{"formula": "Cs2F3", "sg": "C2/c", "xc": "ML-r²SCAN", "remark": "without LO-TO splitting", "highest zone-center phonon frequency [cm⁻¹]": 344}
{"formula": "K2TeO3 (potassium tellurite)", "sg": "P21/c", "case": "(111) surface", "xc": "ML-r²SCAN", "surface energy [J/m²]": 0.26}
{"formula": "ScPt2Si3", "sg": "C2/m", "case": "(010) surface", "xc": "ML-r²SCAN", "work function [eV]": 4.53}
{"formula": "Y0.37Al0.32Si0.31O1.65 glass", "xc": "ML-r²SCAN", "remark": "a learned potential made the glass", "formation energy [eV/atom]": -3.33}
{"formula": "Pr8In7BTe5S3", "sg": "R-3m", "xc": "ML-r2SCAN+rVV10", "remark": "4f levels left out", "estimated band gap [eV]": 0.00}
{"formula": "TlZn10Ga2", "sg": "Fmmm", "xc": "ML-r²SCAN", "formation energy [eV per atom]": 0.08}
{"formula": "W3Ag on a-SiO2", "xc": "ML-r²SCAN", "remark": "a learned potential made the glass", "unrelaxed work of separation [J/m²]": 0.78}
{"formula": "BeO (beryllia)", "sg": "P42/mnm", "case": "Cl_O", "xc": "ML-r2SCAN with HSE06 band edges", "remark": "further charges may be stable", "transition level above valence band (+1/0) [eV]": 7.54}
{"formula": "NaPbB5O9", "sg": "P21/c", "case": "H_i, at the allowed chemical potentials that minimize its formation energy", "xc": "ML-r2SCAN with HSE06 band edges", "remark": "further charges may be stable", "formation energy with Fermi level in mid gap [eV]": 1.21}
{"formula": "Ta2Ni", "sg": "I4/mcm", "case": "paired Ni-on-Ta and Ta-on-Ni antisites, charge: 0", "xc": "ML-r²SCAN", "energy to exchange two nearby atoms [eV]": 2.75}
{"formula": "CdSiSbP", "sg": "I212121", "xc": "ML-HSE06 + spin-orbit coupling", "mean electron effective mass [electron masses]": 0.214}
{"formula": "TaNi3O4", "sg": "I4/mmm", "xc": "ML-r²SCAN", "shear modulus [GPa]": 62}
{"formula": "HgCdTe2 (100) [zincblende (110)]/AgLaOS (001)", "xc": "ML-r2SCAN+rVV10", "remark": "this method failed a lab check", "work of separation [J/m²]": 0.79}
{"formula": "As3O5", "sg": "P2/c", "case": "(11-1) surface", "xc": "ML-r²SCAN", "surface energy [J/m²]": 0.14}
{"formula": "AgNi(MnO3)2", "sg": "C2/c", "case": "(001) surface", "xc": "ML-r2SCAN+U", "surface energy [J/m²]": 0.75}
{"formula": "ZrCo8Zn3", "sg": "P3m1", "xc": "ML-r²SCAN", "bulk modulus [GPa]": 159}
{"formula": "Be2Ge2AsP3", "sg": "C2", "case": "at 300 K", "xc": "ML-r²SCAN", "isotopically pure lattice thermal conductivity [W/(m K)]": 57}
{"formula": "Al6Zn3Si2GeAs12", "sg": "P-42m", "xc": "ML-r²SCAN", "estimated band gap [eV]": 0.83}
{"formula": "Na3Sb (0001)/ZnTe (111)B heterojunction", "xc": "ML-r2SCAN+rVV10 with HSE06 band edges", "valence offset (film less substrate) [eV]": 0.52}
{"formula": "Fe5IrPd3", "sg": "I4/mmm", "xc": "ML-r²SCAN", "bulk modulus [GPa]": 188}
{"formula": "amorphous Hf55Y19La19Al7 oxide", "xc": "ML-r2SCAN with HSE06's shift", "remark": "a learned potential made the glass; this method failed a lab check", "estimated Tauc gap [eV]": 5.53}
{"formula": "Ca6Zr2SiGe6Rh2", "sg": "I4/mmm", "case": "(102) surface", "xc": "ML-r2SCAN+rVV10", "work function [eV]": 3.41}
{"formula": "amorphous Si54Y30Zr16 oxide", "xc": "ML-r²SCAN", "remark": "a learned potential made the glass", "static dielectric constant": 10.2}
{"formula": "silicon aluminum oxynitride glass (Si0.78Al0.22O0.965N0.617)", "xc": "ML-r²SCAN", "remark": "a learned potential made the glass", "static dielectric constant": 6.54}
{"formula": "ScNb2Pd", "sg": "P4/mmm", "xc": "ML-r²SCAN", "plasma frequency [eV]": 4.82}
{"formula": "Mo0.83Al0.17 glass", "xc": "ML-r²SCAN", "remark": "a learned potential made the glass", "density [g/cm³]": 8.83}
{"formula": "amorphous Ge33As21Te25S21", "xc": "ML-r2SCAN+rVV10", "remark": "a learned potential made the glass", "density [g/cm³]": 4.60}
{"formula": "Ti3SiSe6", "sg": "R3", "case": "(10-14) surface", "xc": "ML-r2SCAN+rVV10", "surface energy [J/m²]": 0.41}
{"formula": "K4Na8Sr3S9", "sg": "Pca21", "case": "(010) surface, from the bulk band edges", "xc": "ML-r²SCAN", "ionization potential [eV]": 3.71}
{"formula": "Na3Bi2ScS6", "sg": "C2/m", "xc": "ML-r2SCAN+rVV10", "mean electron effective mass [electron masses]": 0.78}
{"formula": "Gd2MoO5", "sg": "P63/mmc", "xc": "ML-r²SCAN", "remark": "without LO-TO splitting", "highest zone-center phonon frequency [cm⁻¹]": 763}
{"formula": "GaN/a-Be0.7P0.3O1.15 interface", "xc": "ML-r2SCAN with hybrid band edges", "remark": "a learned potential made the glass; this method failed a lab check", "electron barrier [eV]": 3.86}